Machine-learning estimates, not calculations

Calculations on a TiB2(10-12)/InSb(110) stack with ML-predicted r2SCAN+rVV10 (remark: this method failed a lab check: work of separation) yield a work of separation of 1.88 J/m².
With ML-predicted r2SCAN+rVV10, we obtain for an InTe(110)/PtSn2(110) stack a work of separation of 1.05 J/m².
With ML-predicted r2SCAN+rVV10, we obtain for Zr(0001) on TaSi2(11−21) (C40 structure) (remark: this method has passed no lab check, and failed one on pairs that react) a work of separation of 4.11 J/m².
Calculations on Al(001) on a Sr-terminated SrSnO3(010) substrate with ML-predicted r2SCAN+rVV10 (remark: this method failed a lab check: a work of adhesion's change between two substrates) yield a work of separation of 1.43 J/m².
With ML-predicted r2SCAN+rVV10, we obtain for an AuZn(110)/cubic ZnS(100) stack (remark: this method failed a lab check: work of separation) a work of separation of 1.08 J/m².
Calculations on C2/m BaBiO3(111) on Pn-3m Cu2O(110) with ML-predicted r2SCAN+rVV10 yield a work of separation of 1.53 J/m².
Calculations on a Sn(100)/Cu2GeTe3(010) stack with ML-predicted r2SCAN+rVV10 yield a work of separation of 0.58 J/m².
Calculations on a Ti3AlN(110)/CuAu3(100) stack with ML-predicted r2SCAN+rVV10 yield a work of separation of 3.99 J/m².
With ML-predicted r2SCAN+rVV10, we obtain for a Cu(110)/Rb2TeCl6(111) stack (remark: this method failed a lab check: work of separation) a work of separation of 0.88 J/m².
Calculations on a BeO(11-20)/Ca2AsI(10-14) stack with ML-predicted r2SCAN+rVV10 yield a work of separation of 0.46 J/m².
Calculations on Fe(110) on Ti5Si3(10−10) (Mn5Si3 structure) with ML-predicted r2SCAN+rVV10 (remark: this method has passed no lab check, and failed one on pairs that react) yield a work of separation of 4.52 J/m².
With ML-predicted r2SCAN+rVV10, we obtain for a FePt(001)/PbS(100) stack (remark: this method failed a lab check: work of separation) a work of separation of 2.26 J/m².
With ML-predicted r2SCAN+rVV10, we obtain for W(110) on a Si2N2O(110) substrate (remark: this method failed its lab check) a work of separation of 2.43 J/m².
Calculations on a V8N(100)/Mo3B2(100) stack with ML-predicted r2SCAN+rVV10 yield a work of separation of 5.73 J/m².
With ML-predicted r2SCAN+rVV10, we obtain for a Sn(100)/Li2AgSb(110) stack (remark: this method failed a lab check: work of separation) a work of separation of 0.82 J/m².
Calculations on a hexagonal BN(0001)/K2Se(111) stack with ML-predicted r2SCAN+rVV10 yield a work of separation of 0.24 J/m².
Calculations on a La4Ti3O12(0001)/YScO3(110) stack with ML-predicted r2SCAN+rVV10 yield a work of separation of 2.01 J/m².
With ML-predicted r2SCAN+rVV10, we obtain for P4/mmm TiAl(001) on I4/mmm TiAl3(101) a work of separation of 3.79 J/m².
With ML-predicted r2SCAN+rVV10, we obtain for Ag(001) on a LaAlO3(11−20) substrate (remark: this method failed a lab check: a work of adhesion's change between two substrates) a work of separation of 0.81 J/m².
Calculations on Ca(111) on TiB(101) (FeB structure) with ML-predicted r2SCAN+rVV10 (remark: this method has passed no lab check, and failed one on pairs that react) yield a work of separation of 2.22 J/m².
With ML-predicted r2SCAN+rVV10, we obtain for Fm-3m SrCl2(111) on F-43m HoNiSb(110) a work of separation of 0.6 J/m².
Calculations on a Li(110)/BaAg5(10-10) stack with ML-predicted r2SCAN+rVV10 yield a work of separation of 1.58 J/m².
With ML-predicted r2SCAN+rVV10, we obtain for an YGe3(010)/AlGaAs2(001) [zincblende (100)] stack (remark: this method failed a lab check: work of separation) a work of separation of 2.07 J/m².
With ML-predicted r2SCAN+rVV10, we obtain for a NiS(02-21)/AlB2-type YSi2(10-10) stack a work of separation of 1.83 J/m².